Predictions of a model fitted to DFT.

ML-HSE06 with spin–orbit coupling run on GaAs/GaSb₀.₅As₀.₅ interface, pseudomorphic on GaAs(001) (remark: this method failed a lab check) finished: E_v(GaAs) - E_v(GaAs₀.₅Sb₀.₅) = -0.65 eV